According to ML-r2SCAN+U shifted to the HSE06 gap, Mn2 O7 Si2 in Cmcm, #63 has a refractive index at 589 nm of 1.87.